# A fitted model's guesses for possibly hypothetical materials (not first-principles results)

[an ML model of a dielectric-dependent hybrid + spin-orbit coupling] junction between PbZrO3 and KNbO3 on PbTiO3(001) (remark: this method failed a lab check): conduction band offset (second layer relative to the first layer) = -1.27 eV
[an ML model of a dielectric-dependent hybrid + spin-orbit coupling] junction between NaTaO3 and Ba0.5Pb0.5ZrO3 on Ba0.5Pb0.5SnO3(001) (remark: this method failed a lab check): conduction band offset (second layer relative to the first layer) = 0.93 eV